ML-r2SCANh predicts that Ca2CoTaO6 [I4/m, no. 87] (remark: without LO-TO splitting) has a highest phonon wavenumber at q = 0 (without LO–TO splitting) of 868 1/cm.